Estimates for ideal, clean interfaces

Crystal  Theory  Remark  Work per unit area to separate the interface into two free surfaces [J/m2]
HfB₂(101̄1) grown on SrCuAs(101̄0)  ML-estimated r²SCAN+rVV10  this method failed a lab check: work of separation  1.57
P21/m NbSe3(001) on Pm-3m FeNi3(110)  ML-estimated r²SCAN+rVV10  -  2.51
Pm-3m Ti3AlN(100) on Fm-3m NiSi2(110)  ML-estimated r²SCAN+rVV10  -  2.79
NiAs(101̄0) grown on NbTe₂(101̄)  ML-estimated r²SCAN+rVV10  -  0.56
NbO(100) grown on VB₂(101̄2)  ML-estimated r²SCAN+rVV10  -  5.29
Hf₃Te₂(001) grown on AlN(112̄0)  ML-estimated r²SCAN+rVV10  this method failed a lab check: work of separation  0.56
LaMg₂(111) grown on PtSb(101̄0)  ML-estimated r²SCAN+rVV10  -  2.43
InP(110) grown on CaZrO₃(001)  ML-estimated r²SCAN+rVV10  -  1.19
Rh(100) grown on Cs₂P₃(001)  ML-estimated r²SCAN+rVV10  this method failed a lab check: work of separation  0.61
I41/amd Mo2N(001) on Fd-3m YNi2(111)  ML-estimated r²SCAN+rVV10  -  3.01
Ba₂ZnBi₂(010) grown on Rb₂PtCl₆(100)  ML-estimated r²SCAN+rVV10  -  0.36
CoSi(110) grown on Rh₂P(110)  ML-estimated r²SCAN+rVV10  -  3.03